Machine-learning estimates for possibly hypothetical materials (not first-principles results):

compound  method  remark  density (d) [g cm⁻³]
B33Ti5.8O61.2 glass  ML-r²SCAN+rVV10  a learned potential made the glass  2.18
amorphous Fe68Y19Hf9Ti4 oxide  ML-r²SCAN+rVV10  a learned potential made the glass  5.73
titanium-indium-tellurium glass (34 at.% Ti, 23 at.% In and 43 at.% Te)  ML-r²SCAN+rVV10  a learned potential made the glass  5.67
B35.4Al7.8O40.9N15.9 glass  ML-r²SCAN+rVV10  a learned potential made the glass  2.13
Sn24.6Si5.5In3.1Zn1O65.8 glass  ML-r²SCAN+rVV10  a learned potential made the glass  5.91
amorphous Au84P16 oxide  ML-r²SCAN+rVV10  a learned potential made the glass  7.67
Hf20.1Zr9.3Lu5.2Si2.6O44.6N18.2 glass  ML-r²SCAN+rVV10  a learned potential made the glass  8.30
Ti11.1Nb9.5Si6.9Al5.2O67.4 glass  ML-r²SCAN+rVV10  a learned potential made the glass  3.59